All values below are estimates from a machine-learned model of what the named method would give, not calculations or measurements. Some random noise has been added.

With ML-estimated r2SCAN+rVV10, the relaxed separation work for calcium hexaboride-type YB6(111) covered first with an amount of Al equivalent to 0.12 ML and then with Cu(111) (remark: this method has passed no lab check, and failed one on pairs that react) is 2.0 J/m2.
This section concerns a layer of In(101) on a substrate of Ta-ended TaN(0001) (tungsten carbide structure) with 10.5 S atoms per square nanometre sandwiched between them (remark: not checked against measurements), whose relaxed adhesion energy (work per area to split the interface, minimized over which surface keeps the impurity) in ML-estimated r2SCAN is 0.0 J/m2.
In the case of Tl(0001) bonded to anti-rutile-type Ti2N(110) with N at 11.4 atoms per nm² in between (remark: this method has passed no lab check, and failed one on pairs that react), the relaxed work of adhesion from ML-estimated r2SCAN+rVV10 is 0.6 J/m2.
If ML-estimated r2SCAN+rVV10 is used for the NiAl(110)-on-Ta2C(01-12) (anti-CdI2 structure) interface carrying N at a coverage of 0.58 ML (remark: this method has passed no lab check, and failed one on pairs that react), the resulting work of separation (relaxed separated slabs minus the joined interface, per unit area, with the impurity on its preferred side) is about 2.8 J/m2.
Method: ML-estimated r2SCAN; property: relaxed separation energy per unit area; structure: TiN(001) bonded to Mo2C(111) (ζ-Fe2N structure) with 8.2e14 H atoms per square centimetre in between (remark: not checked against measurements); value: 1.15 J/m².
The ML-estimated r2SCAN prediction for the work of separation (relaxed, with the impurity staying on whichever surface gives the lower energy) of the Cu(111)/ε-TaN-type TaN(11-20) interface after the addition of B impurities at 2.6e14 cm⁻² (remark: not checked against measurements) is 2.08 J/m².
Within the ML-estimated r2SCAN+rVV10 approximation, the interfacial work of separation for the Cu3Au(111)/ZrO2(101) (tetragonal zirconia structure) interface with 5.9e14 F atoms per square centimetre (remark: this method failed a lab check: a work of adhesion's change between two substrates) takes the value about 1.15 J/m².
For the work of separation (relaxed, with the impurity staying on whichever surface gives the lower energy) of the W(110)/polar orthorhombic hafnia-type ZrO2(110) interface with 13.5 atoms/nm² of Cl (remark: not checked against measurements), ML-estimated r2SCAN yields about 0.43 J/m2.
With ML-estimated r2SCAN, the interfacial work of separation (both surfaces relaxed, impurity retained by the one that binds it more strongly) for the Sb(0001)/ζ-Fe2N-type W2C(111) boundary decorated with a sheet density of 5.4e14 Zr atoms per cm² (remark: not checked against measurements) is 2.4 J/m².
The ML-estimated r2SCAN value of the relaxed interfacial work of separation for the Mo(110)/LaScO3(010) (orthorhombic perovskite structure) boundary decorated with 13.8 atoms of N per square nanometre (remark: not checked against measurements) is about 0.5 J/m².
In ML-estimated r2SCAN+rVV10, the work of separation associated with rock salt-type SrO(110) covered first with 1.8e14 C atoms per square centimetre and then with Ru(0001) (remark: this method failed a lab check: a work of adhesion's change between two substrates) is about 1.6 J/m2.
Using ML-estimated r2SCAN, we find that the relaxed film-substrate work of separation for a film of Rh(001) on CaF2(111) (fluorite structure) with P impurities at 3.0e14 cm⁻² at the interface (remark: not checked against measurements) is 0.1 J/m².
